A fitted model's guesses for materials that may not exist.

* TaNbPb2O7 (P1): ML-r2SCAN high-frequency dielectric constant 5.81
* Li8Ta2O9 (P-1): ML-r2SCAN high-frequency dielectric constant 3.43
* Zn10Cu5Te10I3Br2 (P3m1): ML-r2SCAN r2SCAN high-frequency relative permittivity 7.07
* lithium antimonate (Fd-3m): ML-r2SCAN r2SCAN high-frequency relative permittivity 3.37